monoclinic ZnHfNb2O8(101) surface (P2, #3) / an ML model of the study of adsorption in HSE06 (starting from r²SCAN's structures) / E_ads of CO (HSE06): -0.53 eV
monoclinic La2RhAu(100) surface (P2_1/m, #11) / ML-RPBE / E_ad of C using RPBE: 2.71 eV
monoclinic Ba2Zn6GaAl(100) surface (C2/m, #12) / ML-RPBE / E_ad of C using RPBE: 3.08 eV
tetragonal NiAuTe(100) surface (P4/nmm, #129) / ML-RPBE / RPBE-calculated adsorption energy E_ads for OH: 0.73 eV
triclinic Ag2Al3(100) surface (P-1, #2) / ML-RPBE / RPBE-calculated adsorption energy E_ads for CO: -0.24 eV
cubic ThFe4P2(210) surface (F-43m, #216) / ML-RPBE / E_ad of C using RPBE: 1.65 eV
cubic Mn (elemental manganese) (Im-3m, #229), (110) surface plane / ML-RPBE / RPBE-calculated adsorption energy E_ads for OH: -0.99 eV
tetragonal CrFe2Co3(001) surface (P4/mmm, #123) / an ML model of the study of adsorption in HSE06 (starting from r²SCAN's structures) / H adsorption energy (HSE06): -0.66 eV
monoclinic Mn6Al2NbN9(101) surface (C2/m, #12) / ML-RPBE / RPBE-calculated adsorption energy E_ads for CO: -0.47 eV
Ce2Pt9Al16 (Immm), (110) surface / ML-r²SCAN / energy of adsorption of CO (r²SCAN meta-GGA): -1.29 eV
cubic CuW(311) surface (Fd-3m, #227) / ML-r²SCAN / energy of adsorption of H2O (r²SCAN meta-GGA): -0.82 eV
cubic Zr7Mo6N9(110) surface (Fm-3m, #225) / ML-RPBE / E_ad of H using RPBE: -0.98 eV